Compound  Theory  Remark  Modulus of elasticity [GPa]
amorphous Fe46Al35Ta19 oxide  ML-r2SCAN+rVV10  a learned potential made the glass  113
Cu59Zr41 metallic glass  ML-r²SCAN  a learned potential made the glass; the modulus is about 15% above a fully relaxed glass's  83
amorphous Sb18Ge29In30Te23  ML-r2SCAN+rVV10  a learned potential made the glass  40.6
amorphous Ta2O5-doped ZrO2 (11.7 mol% Ta2O5)  ML-r2SCAN+rVV10  a learned potential made the glass  131
amorphous Y2O3-doped HfO2 (21.2 mol% Y2O3)  ML-r2SCAN+rVV10  a learned potential made the glass  136
a-Te45Se31Ga24  ML-r2SCAN+rVV10  a learned potential made the glass  23.1
amorphous WO3-doped La2O3 (18.2 mol% WO3)  ML-r2SCAN+rVV10  a learned potential made the glass  75
a-Se45S31In24  ML-r2SCAN+rVV10  a learned potential made the glass  24.5